Estimated by a model fitted to DFT

estimated r²SCAN run on ZnTe, interstitial molybdenum diffusion, q = +4 finished: migration barrier = 1.47 eV
ML-r²SCAN run on C (space group Fd-3m), As migration by the vacancy mechanism, diamond-cubic, on C's site, paired with a vacancy of C, charge 0 finished: migration barrier = 8.08 eV
ML-estimated r²SCAN run on anatase TiO2, interstitial rhenium diffusion, q = +4 finished: migration barrier = 1.85 eV
ML-predicted r²SCAN run on GaAs (space group F-43m), S migration by the interstitial mechanism, zinc-blende, charge +1 finished: migration barrier = 1.02 eV
estimated r²SCAN run on zinc-blende BAs, interstitial vanadium diffusion, q = +2 finished: migration barrier = 2.76 eV
surrogate HSE run on bixbyite In2O3, interstitial platinum diffusion, q = 0 finished: migration barrier = 1.4 eV
estimated HSE run on ordered zinc-blende GaInAs2, interstitial hafnium diffusion, q = +2 finished: migration barrier = 1.23 eV
ML-r²SCAN run on monoclinic ZrO2, interstitial nickel diffusion, q = +1 finished: migration barrier = 2.51 eV
surrogate r²SCAN run on rock-salt ZrN, migration of the Na_Zr–V_Zr pair finished: migration barrier = 3.41 eV
surrogate r²SCAN run on ZnO, interstitial fluorine diffusion, q = +1 finished: migration barrier = 1.23 eV
ML-r²SCAN run on rutile SnO2, interstitial carbon diffusion, q = 0 finished: migration barrier = 1.51 eV
estimated HSE run on ZnSe, interstitial lutetium diffusion, q = +3 finished: migration barrier = 1.32 eV
estimated r²SCAN run on bulk 2H-WS2, interstitial chromium diffusion, q = +1 finished: migration barrier = 0.81 eV
estimated HSE run on CaF2 (space group Fm-3m), In migration by the interstitial mechanism, fluorite-type, charge +3 finished: migration barrier = 2.27 eV
ML-estimated r²SCAN run on fluorite-type NiSi2, migration of the Zn_Si–V_Si pair finished: migration barrier = 1.83 eV
surrogate r²SCAN run on 4H-SiC, migration of the Cd_C–V_C pair, q = 0 finished: migration barrier = 4.98 eV
ML-predicted r²SCAN run on zircon-type HfSiO4, migration of the N_O–V_O pair, q = +3 finished: migration barrier = 2.14 eV
ML-predicted r²SCAN run on polar orthorhombic HfO2, interstitial silver diffusion, q = +2 finished: migration barrier = 1.67 eV
ML-estimated r²SCAN run on rhombohedral AlLaO3, interstitial calcium diffusion, q = +2 finished: migration barrier = 1.57 eV
surrogate r²SCAN run on Ge, interstitial silicon diffusion, q = 0 finished: migration barrier = 0.51 eV
surrogate HSE run on YOF (space group R-3m), Fe migration by the interstitial mechanism, rhombohedral, charge +3 finished: migration barrier = 2.17 eV
ML-HSE run on InP, migration of the Mn_In–V_In pair, q = -3 finished: migration barrier = 1.72 eV
ML-estimated r²SCAN run on rutile GeO2, interstitial vanadium diffusion, q = +2 finished: migration barrier = 1.06 eV
surrogate HSE run on GaN, interstitial rhenium diffusion, q = +4 finished: migration barrier = 1.84 eV
surrogate HSE run on Y3Al5O12 (space group Ia-3d), Pd migration by the interstitial mechanism, garnet, charge +1 finished: migration barrier = 0.5 eV
ML-predicted r²SCAN run on GaP, migration of the Mn_Ga–V_Ga pair, q = -2 finished: migration barrier = 2.15 eV
ML-r²SCAN run on bixbyite Sc2O3, migration of the F_O–V_O pair, q = +3 finished: migration barrier = 1.08 eV
ML-predicted r²SCAN run on Cu, migration of the Cl_Cu–V_Cu pair finished: migration barrier = 0.79 eV
ML-predicted r²SCAN run on AlN, migration of the Sr_Al–V_Al pair, q = -4 finished: migration barrier = 2.93 eV
estimated r²SCAN run on ordered ferroelectric ZrHfO4, interstitial copper diffusion, q = 0 finished: migration barrier = 1.23 eV
surrogate HSE run on α-quartz SiO2, interstitial copper diffusion, q = -1 finished: migration barrier = 0.2 eV
estimated r²SCAN run on BN (space group F-43m), Ru migration by the interstitial mechanism, zinc-blende, charge +2 finished: migration barrier = 3.04 eV